Calculated results with some random noise added

approximate HSE06 gives a complex of a substitutional Sc impurity at the Hf site and a substitutional Si impurity at the Hf site (Sc_{Hf}–Si_{Hf}) in monoclinic HfO2 (P21/c) (remark: some electrons of Sc_Hf–Si_Hf(-3) may be the host's own; some electrons of Si_Hf(-2) may be the host's own) a complex binding energy for Sc_{Hf}′ + Si_{Hf}′′ ⇌ (Sc_{Hf}–Si_{Hf})′′′ (energy cost of separating the pair) of 0.22 eV. approximate HSE06 predicts that a complex of a substitutional Cl impurity at the O site and a substitutional Hf impurity at the Zr site (Cl_{O}–Hf_{Zr}) in baddeleyite (ZrO2) has a complex binding energy for neutral defects (energy cost of separating the pair) of 0.16 eV. approximate HSE06 predicts that C on Al's site next to a vacancy of O in α-Al2O3 (R-3c) (remark: C_Al–v_O(-1) can rearrange into a lower defect; C_Al–v_O can rearrange into a lower defect) has a (+1/-1) defect level above the top of the valence band of 4.49 eV. approximate HSE06 predicts that a complex of a substitutional Ge impurity at the Ga site and a substitutional Ge impurity at the Ga site (Ge_{Ga}–Ge_{Ga}) in α-GaN has a complex binding energy for Fermi level in the middle of the gap (energy cost of separating the pair) of -0.73 eV. approximate HSE06 gives a complex of a substitutional C impurity at the Si site and a substitutional Mg impurity at the Si site (C_{Si}–Mg_{Si}) in beta-Si3N4 (remark: some electrons of C_Si–Mg_Si(-4) may be the host's own; C_Si–Mg_Si(-4) may not be converged) a (-2/-4) defect level above the top of the valence band of 5.29 eV. approximate HSE06 predicts that a complex of a substitutional O impurity at the C site and H at an interstitial site (O_{C}–H_{i}) in 3C-SiC (F-43m) has a complex binding energy for O_{C}^•• + H_{i}^• ⇌ (O_{C}–H_{i})^••• (energy cost of separating the pair) of -0.87 eV. approximate HSE06 gives the N–vacancy pair (N_{Si}–V_{Si}) in Si-I a complex binding energy for N_{Si}^• + V_{Si}^× ⇌ (N_{Si}–V_{Si})^• (energy cost of separating the pair) of 2.33 eV.